Learned estimates of DFT results for materials that may not exist (not simulated directly).

ML-r²SCAN gives a BeCu/Si (001) stack, with segregated Se a specific interface energy γ_i of 1.13 J/m2.
ML-r²SCAN predicts that a VPt2/Ge (111) stack has a specific interface energy γ_i of 0.45 J/m2.
ML-r²SCAN gives HfRu on AlSb(001) a specific interface energy γ_i of 0.98 J/m2.
ML-r²SCAN predicts that ZrZn2 on AlN(0001) has a specific interface energy γ_i of 1.29 J/m2.
ML-r²SCAN gives a HfIr3/ZnS (110) stack a specific interface energy γ_i of 0.89 J/m2.
ML-r²SCAN predicts that a Ta2AlC/CdZnTe2 (110) stack has a specific interface energy γ_i of 0.90 J/m2.
ML-r²SCAN gives a V3Ir/InAlAs2 (001) stack a specific interface energy γ_i of 1.25 J/m2.
ML-r²SCAN gives an YNi3/GaN (10-10) stack a specific interface energy γ_i of 0.67 J/m2.
ML-r²SCAN gives a VPd2/α-Ga2O3 (11-20) stack a specific interface energy γ_i of 0.14 J/m2.
ML-r²SCAN predicts that Pt3Sn on SiGe(001) has a specific interface energy γ_i of -0.86 J/m2.
ML-r²SCAN predicts that a Co/diamond (110) stack has a specific interface energy γ_i of 4.52 J/m2.
ML-r²SCAN gives a La3S4/ZnO (0001) stack a specific interface energy γ_i of -0.96 J/m2.
ML-r²SCAN gives a RhAs/4H-SiC (000-1) stack a specific interface energy γ_i of 1.03 J/m2.
ML-r²SCAN gives ZrGa2 on Si(001), with segregated S a specific interface energy γ_i of 0.73 J/m2.
ML-r²SCAN gives a TaMoN/GaAs (110) stack a specific interface energy γ_i of 0.58 J/m2.
ML-r²SCAN predicts that an YGa6/3C-SiC (110) stack has a specific interface energy γ_i of 1.67 J/m2.
ML-r²SCAN predicts that a TiZn3/InAlP2 (110) stack has a specific interface energy γ_i of 0.48 J/m2.
ML-r²SCAN gives a HfMo2/6H-SiC (0001) stack a specific interface energy γ_i of 0.50 J/m2.
ML-r²SCAN predicts that LaIr5 on GaP(110) has a specific interface energy γ_i of -0.57 J/m2.
ML-r²SCAN gives an YCu2/β-Ga2O3 (001) stack a specific interface energy γ_i of -3.19 J/m2.
ML-r²SCAN predicts that a Zr3Si2/BeTe (001) stack has a specific interface energy γ_i of 0.60 J/m2.
ML-r²SCAN predicts that an YGa/In2AsP (001) stack has a specific interface energy γ_i of -1.04 J/m2.
ML-r²SCAN gives a ScAg4/ZnO (10-10) stack a specific interface energy γ_i of -1.47 J/m2.
ML-r²SCAN predicts that a CoAl/GaAs (110) stack has a specific interface energy γ_i of 1.45 J/m2.
ML-r²SCAN predicts that a Cu2Sb/AlP (001) stack has a specific interface energy γ_i of 0.85 J/m2.
ML-r²SCAN gives a TiCr2/Ga2AsP (110) stack a specific interface energy γ_i of 0.31 J/m2.
ML-r²SCAN gives a ScB2/CdS (10-10) stack a specific interface energy γ_i of 0.15 J/m2.
ML-r²SCAN gives a NbO/AlGaAs2 (110) stack a specific interface energy γ_i of -0.50 J/m2.
ML-r²SCAN gives an YCo5/4H-SiC (0001) stack a specific interface energy γ_i of 1.73 J/m2.
ML-r²SCAN gives a TiIr3/β-Ga2O3 (001) stack a specific interface energy γ_i of 1.32 J/m2.
ML-r²SCAN predicts that a Ti5Si3/α-Ga2O3 (0001) stack has a specific interface energy γ_i of -2.90 J/m2.
ML-r²SCAN predicts that a ScZn12/Si (110) stack has a specific interface energy γ_i of 0.87 J/m2.